These calculated values have been blurred a little, so none is exact

compound  symmetry  system  theory  remark  result
HfZrO4  Pc  C on O's site next to F on O's site, an ordered alloy  approximate HSE  -  (3+/1+) charge transition level above the VBM 2.57 eV
beta-Si3N4  P63/m  N vacancy  approximate HSE  -  (3+/1+) charge transition level above the VBM 0.46 eV
Si  -  Au-Se pair (Au_Si–Se_Si)  approximate HSE  -  (2+/1+) charge transition level above the VBM 0.24 eV
corundum (Al2O3)  -  Ga-Zr pair (Ga_Al–Zr_Al)  approximate HSE  -  (1+/1-) charge transition level above the VBM 6.2 eV
monoclinic HfO2  P21/c  interstitial N next to interstitial N  approximate HSE  -  (4+/2+) charge transition level above the VBM 0.76 eV
beta-Ga2O3  C2/m, monoclinic  In-Ti pair (In_Ga–Ti_Ga)  approximate HSE  -  (1+/0) charge transition level above the VBM 3.8 eV
α-quartz SiO2  P3221  As on Si's site next to C on O's site  approximate HSE  As_Si–C_O(+1) can rearrange into a lower defect; As_Si–C_O can rearrange into a lower defect  (1+/0) charge transition level above the VBM 3.23 eV
bixbyite In2O3  Ia-3  N on O's site next to Sn on In's site  approximate HSE  -  (2+/1+) charge transition level above the VBM 1.63 eV
4H-SiC  -  C-Sc pair (C_Si–Sc_Si)  approximate HSE  -  (0/1-) charge transition level above the VBM 1.11 eV
monoclinic ZrO2  P21/c  Sr on Zr's site next to interstitial F  approximate HSE  Sr_Zr–F_i(-1) can rearrange into a lower defect; the host may rearrange around Sr_Zr–F_i(-1); Sr_Zr–F_i can rearrange into a lower defect  (1-/3-) charge transition level above the VBM 2.19 eV